Output of a DFT surrogate for possibly hypothetical materials (not calculations).

With ML-r²SCAN, we obtain for VZn$_{4}$ (C2/m) an absorptive part of the interband relative permittivity at 5 eV of 9.0.
Calculations on Mo2Ni6Rh (Pnnm) with ML-r²SCAN yield an absorptive part of the interband relative permittivity at 5 eV of 7.29.
With ML-r²SCAN, we obtain for TiV4BN (Cmmm) an absorptive part of the interband relative permittivity at 5 eV of 9.9.
With ML-r²SCAN, we obtain for Ca$_{5}$MgNi$_{4}$ (C2/m) an absorptive part of the interband relative permittivity at 5 eV of 2.42.
Calculations on Co$_{4}$P$_{4}$ScSr (P4/mmm) with ML-r²SCAN yield an absorptive part of the interband relative permittivity at 5 eV of 8.32.
With ML-r²SCAN, we obtain for AuSc$_{2}$SeV (P4/mmm) an absorptive part of the interband relative permittivity at 5 eV of 7.64.
Calculations on Co$_{5}$RhSr$_{6}$ (Cmmm) with ML-r²SCAN yield an absorptive part of the interband relative permittivity at 5 eV of 3.17.
With ML-r²SCAN, we obtain for ZnGaNiPd (P4/mmm) an absorptive part of the interband relative permittivity at 5 eV of 7.96.